Estimated by a model fitted to DFT

We ran estimated r²SCAN+rVV10 on Co2FeSi (110) with a LaSe (100) overlayer and found that its W_sep is 1.92 J m⁻².
When Pbam PbZrO3(001) on I41/amd BaCu2O2(001) is calculated with estimated r²SCAN+rVV10, the W_sep is 2.35 J m⁻².
We ran estimated r²SCAN+rVV10 on Gd2BiO2 (101) with a HgIn (01-12) overlayer and found that its W_sep is 0.8 J m⁻².
We ran estimated r²SCAN+rVV10 on ZrS2 (0001) with a NiB (111) overlayer (remark: this method failed a lab check: work of separation) and found that its W_sep is 0.42 J m⁻².
When Cu (100) with a Co2B (110) overlayer is calculated with estimated r²SCAN+rVV10, the W_sep is 3.61 J m⁻².
We ran estimated r²SCAN+rVV10 on WC (10-10) with a SrHg (100) overlayer and found that its W_sep is 2.64 J m⁻².
We ran estimated r²SCAN+rVV10 on ScB12 (111) with a CrO2 (101) overlayer and found that its W_sep is 3.32 J m⁻².
We ran estimated r²SCAN+rVV10 on HfS2 (0001) with a HfMo2 (111) overlayer (remark: this method failed a lab check: work of separation) and found that its W_sep is 1.99 J m⁻².
We ran estimated r²SCAN+rVV10 on CdTe (110) with a Zr2Si (001) overlayer (remark: this method failed a lab check: work of separation) and found that its W_sep is 2.05 J m⁻².
We ran estimated r²SCAN+rVV10 on Ta3B2 (110) with a Ca (111) overlayer and found that its W_sep is 2.66 J m⁻².
We ran estimated r²SCAN+rVV10 on HoRh (110) with a Pt (111) overlayer and found that its W_sep is 4.13 J m⁻².
When Pd (111) in contact with KCl (001) is calculated with estimated r²SCAN+rVV10 (remark: this method failed a lab check: a work of adhesion's change between two substrates), the W_sep is 0.53 J m⁻².
We ran estimated r²SCAN+rVV10 on Cr2AlC (0001) with a NbSi2 (0001) overlayer and found that its W_sep is 5.47 J m⁻².
We ran estimated r²SCAN+rVV10 on Pm-3m TiRu(110) on R-3c AlF3(10-14) (remark: this method failed a lab check: work of separation) and found that its W_sep is 1.08 J m⁻².
We ran estimated r²SCAN+rVV10 on TiH2 (101) with a Ta5B6 (010) overlayer and found that its W_sep is 3.48 J m⁻².
When NdB3O6 (10-1) with a Ni3S2 (10-11) overlayer is calculated with estimated r²SCAN+rVV10 (remark: this method failed a lab check: work of separation), the W_sep is 0.54 J m⁻².
When NbSb2 (20-1) with a ZrGe2 (001) overlayer is calculated with estimated r²SCAN+rVV10, the W_sep is 1.82 J m⁻².
When Ir3Ge7 (100) with a PdGe (101) overlayer is calculated with estimated r²SCAN+rVV10, the W_sep is 1.92 J m⁻².
When WN (10-10) with a NbSi2 (10-10) overlayer is calculated with estimated r²SCAN+rVV10, the W_sep is 2.27 J m⁻².
When In (101) with a WTe2 (001) overlayer is calculated with estimated r²SCAN+rVV10, the W_sep is 0.44 J m⁻².
When SrZn2As2 (10-11) with a CaS (100) overlayer is calculated with estimated r²SCAN+rVV10, the W_sep is 0.87 J m⁻².
When Au2O3 (010) with an AlInN2 (100) [wurtzite (11-20)] overlayer is calculated with estimated r²SCAN+rVV10, the W_sep is 2.94 J m⁻².
We ran estimated r²SCAN+rVV10 on In (110) with a Fe2B (001) overlayer and found that its W_sep is 2.51 J m⁻².
When CdGeAs2 (110) with a CuInSe2 (110) overlayer is calculated with estimated r²SCAN+rVV10, the W_sep is 1.18 J m⁻².